Estimated by a model fitted to DFT

At the ML-predicted r2SCAN+rVV10 level, rhombohedral NaHoS₂(101̄4) on tetragonal Sr₂ZnN₂(001) shows a work of separation of 1.21 J/m².

According to ML-predicted r2SCAN+rVV10, an AgMg(110)/TiSi₂(010) (C49 structure) stack (remark: this method has passed no lab check, and failed one on pairs that react) has a work of separation of 2.07 J/m².

At the ML-predicted r2SCAN+rVV10 level, I41/amd TiO2(101) on Pna21 BiInO3(010) shows a work of separation of 1.14 J/m².

At the ML-predicted r2SCAN+rVV10 level, R-3c LaCuO3(10-14) on Im-3m Ra(110) shows a work of separation of 3.28 J/m².